Formula; Space group; System; Theory; Remark; Result
Cl5 K2 Y1; C2, No. 5; -; ML-HSE; -; predicted VBM–CBM gap 6.22 eV
ZrCuSiAs-type CaFeAsF; -; (102)-oriented surface, from the bulk band edges; ML-HSE; -; ionization potential (IP) 4.03 eV
Au1 Ge6 Ir3 Rh5 Y2; Cmmm, No. 65; -; ML-r²SCAN; -; modulus of rigidity 73 GPa
La1 Li3 P2; P-3m1, No. 164; -; ML-r²SCAN; -; static dielectric constant ε0 27.3
monolayer HfS2 on Al(110); -; -; ML-r2SCAN+rVV10; -; work of adhesion W_adh for rigid separation 0.73 J m-2
amorphous Si25.2Al6.6B6.2Ca3.3O29.9N28.7; -; -; ML-r2SCAN+rVV10; a learned potential made the glass; density (d) 2.71 g/cm³
MnFeN; P31m; (11-21) surface; ML-r²SCAN; -; surface energy σ 1.38 J m-2
C2 O4 Ti1; P2_1, No. 4; -; ML-r²SCAN; -; high-frequency dielectric constant ε∞ 4.19
Ge1 Rh3 Zn2; Cmmm, No. 65; -; ML-r²SCAN; -; ρ(300 K) 5.4 μΩ·cm
Mo1 Pt2 Ti1; P4/mmm, No. 123; -; ML-r²SCAN; -; enthalpy of formation -0.70 eV atom⁻¹
I1 La1 O5; P2_1/c, No. 14; (010)-oriented surface, from the bulk band edges; ML-HSE; -; ionization potential (IP) 8.29 eV
Al0.6875Ga0.3125As0.125P0.875/GaP0.4375Sb0.5625 on AlAs0.3125Sb0.6875(001); -; -; ML-HSE06 + spin-orbit coupling; this method failed a lab check; conduction-band offset (GaP0.4375Sb0.5625 minus Al0.6875Ga0.3125As0.125P0.875) 0.32 eV
Ta dissolved in Ni at 500 K; -; -; ML-r²SCAN; -; ΔG_seg (bulk → GB) -0.52 eV
Sc5Si3 on Si (110), with interfacial In; -; -; ML-r²SCAN; -; specific interface energy γi 0.72 J m-2
Cr1 Ni1 O4; P2/c, No. 13; (010)-oriented surface, from the bulk band edges; ML-r2SCAN+U; -; ionization potential (IP) 7.10 eV
C2/m CuAl(001) on C2/m MnPS3(001); -; -; ML-r2SCAN+rVV10; this method failed a lab check; ideal work of separation (W_sep) 0.69 J m-2
Ga4 Hf1 O8; P-31m, No. 162; (10-10)-oriented surface, from the bulk band edges; ML-HSE; -; ionization potential (IP) 8.42 eV
interface of β-AlIn0.5Ga0.5O3 with β-AlIn0.25Ga0.75O3 (substrate: β-Al0.25Ga1.75O3(001)); -; -; an ML model of a dielectric-dependent hybrid + spin-orbit coupling; this method failed a lab check; conduction-band offset (β-AlIn0.25Ga0.75O3 minus β-AlIn0.5Ga0.5O3) 0.44 eV
interface of β-Al0.25In0.5Ga1.25O3 with β-Ga2O3 (substrate: β-Al0.25In0.5Ga1.25O3(010)); -; -; an ML model of a dielectric-dependent hybrid + spin-orbit coupling; this method failed a lab check; valence-band offset (β-Al0.25In0.5Ga1.25O3 minus β-Ga2O3) 0.06 eV
Ta6 Zn7; P-62m, No. 189; interchange of one Ta atom and one Zn atom, charge: 0; ML-r²SCAN; -; energy cost of swapping two nearby atoms 1.44 eV
Ba2 Hf1 S4; P2_1/c, No. 14; -; ML-r2SCAN+rVV10; without LO-TO splitting; ω_max(Γ) 416 cm-1
SiO2/HfO2 (amorphous, oxide dipole layer with Ta/Zr = 50/50); -; -; ML-r²SCAN; "a learned potential made the glass; this method failed a lab check; the HfO2 is largely crystalline"; ΔVth -0.115 V
Ga2 Sr2 Te5; Cc, No. 9; Li_Sr; ML-HSE; further charges may be stable; (-1/0) charge transition level above the VBM 0.17 eV
cubic AgCl (100)/orthorhombic Ni2Si (100); -; -; ML-r2SCAN+rVV10; this method failed a lab check; ideal work of separation (W_sep) 1.61 J m-2
amorphous Si27Zr6.2Y1.4O58.8N6.5; -; -; ML-r2SCAN+rVV10; a learned potential made the glass; formation energy -2.87 eV atom⁻¹
Ba1 F48 Ga7 K7 Zn8; P312, No. 149; (2-1-14)-oriented surface, from the bulk band edges; ML-r²SCAN; -; ionization potential (IP) 8.60 eV
Li4 Nb3 O12 Ta1; R3, No. 146; -; ML-r²SCAN; -; mean linear CTE at 300 K 12.3 ppm/°C
Au9 Pd2 Sr3; Immm, No. 71; -; ML-r²SCAN; -; Drude plasma energy ħΩ_p 4.02 eV
Cu1 K2 O7 P2; Pnma, No. 62; (001)-oriented surface; ML-r2SCAN+U; -; surface energy σ 0.32 J m-2
crystalline IrSi/Al2O3 interface, with 2 interfacial O atoms per nm²; -; -; ML-r²SCAN; "a learned potential made the glass; this method failed a lab check"; effective workfunction Φ_eff 4.78 eV
B1 In3 Na1 O1 P3 Te1; C2, No. 5; -; ML-r2SCAN+rVV10; -; enthalpy of formation -0.67 eV atom⁻¹
Cu35 Ge1 Te36; P3m1, No. 156; (11-20)-oriented surface; ML-r2SCAN+rVV10; -; surface energy σ 0.45 J m-2